tetragonal AlHgCu₂S₄ (I4̄2m, tetragonal) by ML-r2SCAN+rVV10 => transverse acoustic velocity 2.11 km/s
Fe3B2 (P4/mbm) by ML-r²SCAN => transverse acoustic velocity 4.64 km/s
hexagonal Cu₉Mn₃Sr₂As₇ (P6̄, hexagonal) by ML-r²SCAN => transverse acoustic velocity 2.42 km/s
Sn4PtTe3 (Cmmm) by ML-r2SCAN+rVV10 => transverse acoustic velocity 1.85 km/s